Machine-learning estimates, not calculations

Task: estimate the ML-HSE06 result for Zr substituting for In beside a Be atom occupying an In site in bixbyite In2O3.
Answer: binding energy of the complex formed via Be_In(+1) + Zr_In(+1) → Be_In–Zr_In(+2) -0.06 eV

Q: What does ML-predicted HSE06 give for Y on Hf's site next to a vacancy of Hf in HfO2 (space group Pca21)?
A: The energy lowering upon pairing, Y_Hf(-1) + v_Hf(-4) → Y_Hf–v_Hf(-5) is -0.44 eV.

Task: estimate the ML-HSE06 result for a N_C substitution beside Cl at a C site in 3C-SiC (space group F-43m) (remark: shallow levels aren't counted).
Answer: thermodynamic charge transition level (+2/+1) from the valence band 1.95 eV

Task: estimate the ML-HSE06 result for a selenium atom occupying an oxygen site next to tin in place of one silicon atom in alpha-quartz SiO2 (space group P3221) (remark: shallow levels aren't counted).
Answer: transition level above valence band (0/-1) 6.01 eV